Estimates, from a fitted model

ML-estimated bulk modulus [gigapascals]
Rb3GdV2O8: 47
PPd: 140
Ba3NiSmS6: 52
Ti3P2O11: 58
ZrCo4Sb8: 110
Ta0.3Nb0.7Te1.043: 60
MgSb2F12: 22
tetragonal RuIn2.98Zn0.02 (#136): 80
BaSr3S4: 52
BaMn2Te2Se: 36
Mn3B: 180
Mn4Sb3: 43
W2SnO8: 71
orthorhombic KIrO3 (#62): 120
Cu2PdO4: 130
Sr2Zr0.92Hf0.08O4: 120
Ti3Te4O4: 55
Nb0.2V0.8: 170
Cs2Cu2O3: 34
WS1.87O0.13: 58
HfF2: 100
NaGaC3O8: 42
TbCoFe5O10: 180
YPd3B: 150